Estimated by a model fitted to DFT

Q: What does ML-estimated HSE06 give for Ca on the Ti site next to a Zr_Ti substitution in rutile TiO2 [P42/mnm] (remark: shallow levels aren't counted)?
A: The 0/-2 level, VBM-referenced is 0.55 eV.

Task: estimate the surrogate HSE06 result for the As_Si-Nb_Si pair in hafnon, HfSiO4 (remark: shallow levels aren't counted).
Answer: location of ε(-2/-4) above the valence band edge 6.69 eV